Machine-learning estimates, not calculations

{"compound": "theta-Al2O3", "space_group": "C2/m", "system": "Mg on Al's site next to Sc on Al's site", "method": "ML-predicted HSE06", "remark": "shallow levels aren't counted", "transition level above valence band (0/-1) [eV]": 0.73}
{"compound": "β-Ga2O3", "space_group": "C2/m", "system": "single Mo atom replacing Ga paired with Ga at an interstitial site at nearest-neighbour distance", "method": "surrogate HSE06", "binding energy for Mo_Ga(+2) + Ga_i(+3) → Mo_Ga–Ga_i(+5) [eV]": -1.68}
{"compound": "CuAu-I ordered InGaAs2", "space_group": "P-4m2", "system": "Mg_In-V_Ga pair, an ordered alloy", "method": "ML-estimated HSE06", "neutral binding energy [eV]": 0.25}
{"compound": "bulk 2H-WSe2", "system": "zirconium substituting for tungsten beside silver replacing a tungsten atom", "method": "estimated HSE06", "binding energy for E_F pinned at the conduction band's bottom [eV]": -1.01}
{"compound": "polar orthorhombic HfO2", "space_group": "Pca21", "system": "1NN complex of one B atom in place of a host Hf atom with one Be atom in place of a host Hf atom", "method": "ML-HSE06", "remark": "shallow levels aren't counted", "transition level above valence band (-4/-5) [eV]": 5.71}
{"compound": "rutile GeO2", "system": "complex of an extra H atom between lattice sites and one Br atom in place of a host O atom at nearest-neighbour separation", "method": "surrogate HSE06", "reaction energy gain for Br_O(+1) + H_i(+1) → Br_O–H_i(+2) [eV]": -0.26}
{"compound": "2H-MoS2", "system": "substitutional strontium on the molybdenum sublattice beside magnesium in place of one molybdenum atom", "method": "ML-predicted HSE06", "remark": "shallow levels aren't counted", "transition level above valence band (0/-1) [eV]": 0.52}
{"compound": "hafnon, HfSiO4", "system": "nearest-neighbor pair of substitutional Te on the O sublattice and Cu on the Si site", "method": "estimated HSE06", "fixed-charge binding energy for Cu_Si(-1) + Te_O(0) → Cu_Si–Te_O(-1) [eV]": 3.16}
{"compound": "C", "space_group": "Fd-3m", "system": "single Cu interstitial and interstitial Co side by side", "method": "ML-HSE06", "binding energy of the complex formed via Co_i(0) + Cu_i(0) → Co_i–Cu_i(0) [eV]": 2.22}
{"compound": "monoclinic ZrO2", "system": "Al substituting for Zr next to the S-on-O substitution", "method": "ML-HSE06", "remark": "shallow levels aren't counted", "energy of the +7/+5 transition above the valence band top [eV]": 0.59}
{"compound": "In2O3", "space_group": "Ia-3", "system": "Se migration by the interstitial mechanism, bixbyite, charge +2", "method": "surrogate r2SCAN", "rate-limiting migration barrier [eV]": 1.29}
{"compound": "zinc-blende ZnTe", "system": "interstitial As atom in the +1 charge state", "method": "ML-estimated HSE06", "migration energy [eV]": 0.51}
{"compound": "zircon, ZrSiO4", "system": "Sn_Zr-Zn_Si complex", "method": "surrogate HSE06", "binding energy (positive if they attract) (Fermi level at the valence band's top) [eV]": 0.09}
{"compound": "litharge-type SnO", "system": "nearest-neighbor pair of a H atom at an interstitial site and Cd substituting for Sn", "method": "ML-HSE06", "binding energy (positive if they attract) (Cd_Sn(0) + H_i(+1) → Cd_Sn–H_i(+1)) [eV]": 0.29}
{"compound": "β-Si3N4", "system": "substitutional Ge on the Si site with an interstitial Na atom as its nearest neighbour", "method": "estimated HSE06", "remark": "shallow levels aren't counted", "+1/-1 charge-state transition energy above the VBM [eV]": 3.79}
{"compound": "cubic CdTe", "system": "As_Te-Zr_Cd pair", "method": "ML-HSE06", "Fermi-level-dependent binding energy at mid-gap [eV]": 0.89}
{"compound": "3C-SiC", "system": "N_i interstitial beside chlorine in place of one silicon atom", "method": "ML-predicted HSE06", "remark": "shallow levels aren't counted", "E(+1/0) − E_VBM [eV]": 1.8}
{"compound": "ZB GaAs", "system": "complex of lanthanum replacing a gallium atom and rhenium on the gallium site", "method": "surrogate HSE06", "remark": "shallow levels aren't counted", "(0/-1) level measured from the valence band maximum [eV]": 1.28}
{"compound": "A-La2O3", "system": "one Cu atom in an interstitial position in the first coordination shell of H at an interstitial site", "method": "ML-HSE06", "fixed-charge binding energy (q = +3) [eV]": -0.1}
{"compound": "wurtzite AlN", "system": "vacant N site as a nearest neighbour of the As_N substitutional defect", "method": "surrogate HSE06", "binding energy (positive if they attract) (As_N(0) + v_N(-2) → As_N–v_N(-2)) [eV]": 1.26}
{"compound": "wurtzite GaN", "system": "Na interstitial beside interstitial Na", "method": "estimated HSE06", "pair binding energy at total charge +2 [eV]": -0.31}
{"compound": "C-type Y2O3", "system": "S_O-Be_i complex", "method": "ML-predicted HSE06", "remark": "shallow levels aren't counted", "E(+2/0) − E_VBM [eV]": 4.3}
{"compound": "diamond-cubic Ge", "system": "1NN complex of Te occupying one Ge site with the N_Ge substitutional defect", "method": "surrogate HSE06", "binding energy (Fermi level at the conduction band's bottom) [eV]": 1.77}
{"compound": "rhombohedral LaAlO3", "system": "As on La's site next to Ca on La's site", "method": "surrogate HSE06", "binding energy associated with As_La(+2) + Ca_La(-1) → As_La–Ca_La(+1) [eV]": 0.41}